# Neural-network predictions (not first-principles results)

rhombohedral ordered Rb0.5Na0.5PbCl3 in R3 | ML-r2SCAN shifted to the HSE06 gap with spin–orbit coupling | 589 nm refractive index 1.99
tetragonal InNi9Ti2 in P4/mmm | ML-r2SCAN | energy of the lowest-lying plasmon 12.7 eV
monoclinic Al2Pd5Sr5 in C2/m | ML-r2SCAN | SOC-corrected cohesive energy 3.65 eV/atom
Ti4AcSnN2 in P-6m2 | ML-r2SCAN | lightness (L*) 78.6
orthorhombic AuCoLi4O5 in Cmcm | ML-r2SCAN+U | electron effective mass along the c axis 5.9 m₀
hexagonal Ag3Pd2Sr in P6/mmm | ML-r2SCAN | interband imaginary permittivity ε″ at 1.25 eV 15.6
triclinic WCr3Mn4PaO14 in P1 | ML-r2SCAN+U shifted to the HSE06 gap | 589 nm birefringence 0.149
K2LiAgF6 in I4/mmm | ML-r2SCAN shifted to the HSE06 gap | ordinary-ray index of refraction at a wavelength of 589 nm 1.77
orthorhombic ThPr2Se5 in Pnma | ML-r2SCAN | density of states effective mass of holes 0.75 m₀
MgBeAlGa2BSe8 in P21 | ML-r2SCAN+rVV10 and r2SCAN | absolute hydrostatic piezoelectric constant dh 0.83 pC/N
VZnHgO3 in P21/c | ML-r2SCAN+U | B/G 2.76
rhombohedral ThLuO3F in R-3m | ML-r2SCAN | dE_g/dP 0 meV/GPa
BaV5BiO12 in P-1 | ML-r2SCAN+U | magnon bandwidth 126 meV
Mg7Hf(BO3)6 in R-3 | ML-r2SCAN | r2SCAN-calculated gap in the absence of spin-orbit effects 5.88 eV
tetragonal PtRhScSi2 in I-4m2 | ML-r2SCAN | imaginary part of the relative permittivity at 633 nm 19.0
orthorhombic Pd3TeO6 in Pmmn | ML-r2SCAN | electron polaron binding energy 34 meV
orthorhombic Ga8Au3Ho3 in Immm | ML-r2SCAN | real part ε1 of the complex permittivity for 633 nm light 0.9
CaY4MgO8 in P-1, at 300 K | ML-r2SCAN | lattice component of thermal conductivity (κl) 4.9 W m⁻¹ K⁻¹
tetragonal TcCo4La5B4N6 in I4mm | ML-r2SCAN | atomization energy per atom 5.97 eV/atom
monoclinic ScBaF5 in C2/c | ML-r2SCAN with spin–orbit coupling | conduction-band spin-splitting constant α 0.0000 eV Å
orthorhombic ZnRu6Ta5 in Cmmm | ML-r2SCAN | absorption cross section per unit volume of a small sphere in water from 400 to 700 nm 7.27 μm²/μm³
P6/mmm TiB2(10-11) on C2/c Ta2O5(100) | ML-r2SCAN+rVV10 with HSE06 band edges (remark: this method failed a lab check) | hole Schottky barrier 3.90 eV
Ba4SnTe5 in I4 | ML-r2SCAN+rVV10 and r2SCAN | total integrated IR intensity 1748 km/mol
CdIn4Sb4S in R3m | ML-r2SCAN+rVV10 | volume per atom 33.0 Å³/atom